# Estimates from a network trained on simulations for materials that may not exist (not calculations)

| Crystal | Theory | Remark | Work of separation per unit area [J m⁻²] |
|---|---|---|---|
| Fm-3m LiCl(100) on P-3m1 SnS2(0001) | ML-r²SCAN+rVV10 | this method failed a lab check | 0.2 |
| NaCl-type KI(110) deposited on tetragonal BiOI(001) | ML-r²SCAN+rVV10 | this method failed a lab check | 0.2 |
| cubic Na2S(111) deposited on cubic FeNi3(110) | ML-r²SCAN+rVV10 | this method failed a lab check | 1.3 |
| CrSi2-type NbGe2(10-11) deposited on cubic HfN(100) | ML-r²SCAN+rVV10 | this method failed a lab check | 2.3 |